Properties predicted by machine learning.

formula  functional  remark  Young's modulus of elasticity [GPa]
amorphous indium bismuth lutetium oxide (Bi/(In+Bi+Lu) = 0.3, Lu/(In+Bi+Lu) = 0.26)  ML-r2SCAN+rVV10  a learned potential made the glass  77
a-ZrTeMgOx (Zr:Te:Mg = 94:3:3)  ML-r2SCAN+rVV10  a learned potential made the glass  136
amorphous Ta51Y35Ti8Si6 oxide  ML-r2SCAN+rVV10  a learned potential made the glass  101
a-As–Te–S (10 at.% As, 64 at.% Te and 26 at.% S)  ML-r2SCAN+rVV10  a learned potential made the glass  18.0
a-Ag–Ge–Si–Te (8 at.% Ag, 15 at.% Ge, 30 at.% Si and 47 at.% Te)  ML-r2SCAN+rVV10  a learned potential made the glass  32.2
amorphous Zn61Al39 oxide  ML-r2SCAN+rVV10  a learned potential made the glass  104
a-Si-Ca-Mg-O-N (cation ratio Si:Ca:Mg = 62:25:13, N/(N+O) = 0.34)  ML-r2SCAN+rVV10  a learned potential made the glass  111
a-SiLaBOx (Si:La:B = 47:34:19)  ML-r2SCAN+rVV10  a learned potential made the glass  67
amorphous Ga27Se73  ML-r2SCAN+rVV10  a learned potential made the glass  22.5
a-TaZrHfOx (Ta:Zr:Hf = 54:25:21)  ML-r2SCAN+rVV10  a learned potential made the glass  112
a-YAlSiOx (Y:Al:Si = 46:41:13)  ML-r2SCAN+rVV10  a learned potential made the glass  114
amorphous Pb18Se82  ML-r2SCAN+rVV10  a learned potential made the glass  15.9
amorphous Pt–Zr alloy (66 at.% Pt and 34 at.% Zr)  ML-r2SCAN  a learned potential made the glass; the modulus is about 15% above a fully relaxed glass's  116
amorphous Bi43W32Mo13Co12  ML-r2SCAN  a learned potential made the glass; the modulus is about 15% above a fully relaxed glass's  60
amorphous Si47Ca41Ir12 oxide  ML-r2SCAN+rVV10  a learned potential made the glass  72
amorphous Si63Fe37 at 2.253 g/cm³  ML-r2SCAN+rVV10  a learned potential made the glass  161